1. film of SmRh(110) on GaAsO4(01-12): ML-r2SCAN+rVV10 with HSE06 band edges (remark: this method failed a lab check; 4f levels left out) n-type barrier height 0.5 eV
2. film of Pt2Ge(10-10) on CaSb2O6(10-11): ML-r2SCAN+rVV10 with HSE06 band edges (remark: this method failed a lab check) n-type barrier height 1.3 eV
3. film of Ta5B6(010) on ScVO4(110): ML-r2SCAN+rVV10 with HSE06 band edges (remark: this method failed a lab check) n-type barrier height 0.4 eV
4. P4/mbm Hf3Si2(100) on Pm-3m BaZrO3(100): ML-r2SCAN+rVV10 with HSE06 band edges (remark: this method failed a lab check) n-type barrier height 0.8 eV
5. C2/m Nb2Se(001) on Pm-3m CsBr(100): ML-r2SCAN+rVV10 with HSE06 band edges (remark: this method failed a lab check) n-type barrier height 1.9 eV
6. film of Ir3Si4(100) on MnS(100): ML-r2SCAN+rVV10 with HSE06 band edges (remark: this method failed a lab check) n-type barrier height 1.4 eV
7. film of Ti2InN(0001) on Y3TaO7(110): ML-r2SCAN+rVV10 with HSE06 band edges (remark: this method failed a lab check) n-type barrier height 0.5 eV
8. film of Be(0001) on ZnO(10-10): ML-r2SCAN+rVV10 with HSE06 band edges (remark: this method failed a lab check) n-type barrier height 0.0 eV
9. film of WN(0001) on K3As(0001), lattice match 2: ML-r2SCAN+rVV10 with HSE06 band edges (remark: this method failed a lab check) n-type barrier height 0.4 eV
10. film of Sc2C(01-11) on Mg2Ge(111): ML-r2SCAN+rVV10 with HSE06 band edges (remark: this method failed a lab check) n-type barrier height -0.1 eV
11. film of TiTe2(0001) on CeO2(111): ML-r2SCAN+rVV10 with HSE06 band edges (remark: this method failed a lab check) n-type barrier height 1.5 eV
12. film of ZrTe3(001) on YAlO3(001): ML-r2SCAN+rVV10 with HSE06 band edges (remark: this method failed a lab check) n-type barrier height 5.0 eV
13. film of YH2(111) on CuBS2(101): ML-r2SCAN+rVV10 with HSE06 band edges (remark: this method failed a lab check) n-type barrier height 1.1 eV
14. film of PrMg2(110) on Ca3WO6(001): ML-r2SCAN+rVV10 with HSE06 band edges (remark: this method failed a lab check; 4f levels left out) n-type barrier height 0.3 eV
15. film of tetragonal YSi2(103) on ZnSe(110): ML-r2SCAN+rVV10 with HSE06 band edges (remark: this method failed a lab check) n-type barrier height 0.9 eV
16. film of YPt2(110) on GeSe(100): ML-r2SCAN+rVV10 with HSE06 band edges (remark: this method failed a lab check) n-type barrier height 0.5 eV
17. film of HfC(100) on ScAlCO(01-12): ML-r2SCAN+rVV10 with HSE06 band edges (remark: this method failed a lab check) n-type barrier height 0.8 eV
18. film of ZrS(001) on Ga2S3(010): ML-r2SCAN+rVV10 with HSE06 band edges (remark: this method failed a lab check) n-type barrier height 1.1 eV
19. film of hexagonal C(0001) on BaO2H2(001): ML-r2SCAN+rVV10 with HSE06 band edges (remark: this method failed a lab check) n-type barrier height 5.1 eV
20. film of Ni3S2(10-11) on cubic ZnS(110): ML-r2SCAN+rVV10 with HSE06 band edges (remark: this method failed a lab check) n-type barrier height 1.5 eV
21. film of MgAu(110) on Te(10-10): ML-r2SCAN+rVV10 with HSE06 band edges (remark: this method failed a lab check) n-type barrier height 0.2 eV
22. film of Ti2O(0001) on WSe2(0001): ML-r2SCAN+rVV10 with HSE06 band edges (remark: this method failed a lab check) n-type barrier height 0.6 eV
23. film of PdSi(011) on Sb2S3(100): ML-r2SCAN+rVV10 with HSE06 band edges (remark: this method failed a lab check) n-type barrier height 0.5 eV
24. film of TiN(100) on Cu2CdGeTe4(001): ML-r2SCAN+rVV10 with HSE06 band edges (remark: this method failed a lab check) n-type barrier height 0.0 eV
25. film of ScPd3(111) on SrSe(100): ML-r2SCAN+rVV10 with HSE06 band edges (remark: this method failed a lab check) n-type barrier height 0.8 eV
26. film of NiSb(0001) on hexagonal MoS2(0001): ML-r2SCAN+rVV10 with HSE06 band edges (remark: this method failed a lab check) n-type barrier height 0.6 eV
27. Fm-3m Ir(100) on Im-3 IrP3(100): ML-r2SCAN+rVV10 with HSE06 band edges (remark: this method failed a lab check) n-type barrier height 1.2 eV
28. film of Nb(110) on rhombohedral Ga2O3(10-11), lattice match 3: ML-r2SCAN+rVV10 with HSE06 band edges (remark: this method failed a lab check) n-type barrier height 0.3 eV
29. film of TbMg(110) on Si(110): ML-r2SCAN+rVV10 with HSE06 band edges (remark: this method failed a lab check; 4f levels left out) n-type barrier height 0.4 eV
30. film of Zr(10-10) on AgAlS2(101): ML-r2SCAN+rVV10 with HSE06 band edges (remark: this method failed a lab check) n-type barrier height 1.0 eV
31. film of AuSn4(001) on ZnSe2(100): ML-r2SCAN+rVV10 with HSE06 band edges (remark: this method failed a lab check) n-type barrier height 1.2 eV
32. film of PrPt2(100) on MgTe(10-10): ML-r2SCAN+rVV10 with HSE06 band edges (remark: this method failed a lab check; 4f levels left out) n-type barrier height 1.5 eV